The ML-estimated second-order elastic constant C11 of PtAu4 equals 250 GPa.
The ML-estimated second-order elastic constant C11 of the Rb-Zn compound Rb2Zn equals 13 GPa.
The ML-estimated second-order elastic constant C11 of the Li-Zn compound LiZn2 equals 100 GPa.
The ML-estimated second-order elastic constant C11 of Si0.04Cr0.96 equals 360 GPa.